Surrogate-model predictions

formula; space group; case; functional; migration barrier [eV]
Si; -; manganese hopping between interstitial positions, 1- charge state; ML-predicted HSE06 hybrid DFT; 0.63
Si2N2O; Cmc21; Cl migration by the vacancy mechanism, orthorhombic, on N's site, paired with a vacancy of N, charge -1; ML-predicted HSE06 hybrid DFT; 4.96